- Ta3Se (space group Pm-3n): ML-r2SCAN meta-GGA orientation-averaged linear expansion coefficient α(300 K) 7.5 ppm/K
- Mg8Ag2Ga (space group Immm): ML-r2SCAN meta-GGA enthalpy of formation -0.10 eV/atom